Values estimated by a neural network for known or invented materials

Pm-3m MgAg(110) on Pbam PbZrO3(001) by ML-r2SCAN+rVV10 → shortest film–substrate distance 2.1 Å
orthorhombic Ge4Se9 in Pca21, no. 29, Br substituting for Se (Br_Se), in the growth limit that most favours this defect by ML-r2SCAN+rVV10 with HSE06 band edges (remark: further charges may be stable) → energy of formation for net charge +1 with the electron chemical potential at the VBM 0.4 eV
ZrU2Ni2Ag in P-1 by ML-DFT (r2SCAN) → elastic tensor component C12 83 GPa
melt-quenched amorphous 57Al2O3-18.4Bi2O3-24.6HfO2 (mol%) by ML-r2SCAN+rVV10 (remark: a learned potential made the glass) → mean number of nearest neighbours around a cation 5.0